ML-HSE06 gives C14H18MgO6 (P21/c) (remark: without LO-TO splitting) a highest-frequency Γ mode without LO–TO splitting of 3373 cm⁻¹.
ML-r2SCAN+rVV10 gives non-crystalline niobium yttrium oxide (Y/(Nb+Y) = 0.28) (remark: a learned potential made the glass) a ΔE_f of -3.1 eV atom⁻¹.
ML-r²SCAN predicts that Na6O(AsO4)I (F-43m) has a formation energy of -1.7 eV atom⁻¹.
ML-r²SCAN predicts that Hf2Zr2O (0001) (P-3) has a work function φ of 4.1 eV.